The reference value for the ML-estimated Debye temperature of NiLiP is 413 K. The reference value for the ML-estimated thermal conductivity of TeBr2 is 1.0 W/(m K). The reference value for the ML-estimated thermal conductivity of Gd3Al5Se12 (Ia-3d) is 1.3 W/(m K). The reference value for the ML-estimated high-frequency dielectric constant of Sn3P4 is 16. The reference value for the ML-estimated C11 of Ta0.1Zr0.9C0.94 is 454 GPa. The reference value for the ML-estimated bandgap of K0.05Ga3Ag0.95Te5 is 1.83 eV. The reference value for the ML-estimated bandgap of Na3NO4 is 4.94 eV. The reference value for the ML-estimated hardness H of Mn2ScSi2 is 17.8 GPa. The reference value for the ML-estimated thermal conductivity of CrNiGe is 1.9 W/(m K). The reference value for the ML-estimated Debye temperature of Mn2BaSe3 [Pnma] is 221 K. The reference value for the ML-estimated enthalpy of formation of Rh2Mo2Se7 is -0.63 eV/at.. The reference value for the ML-estimated bandgap of Hf0.08Kr0.92 is 8.63 eV.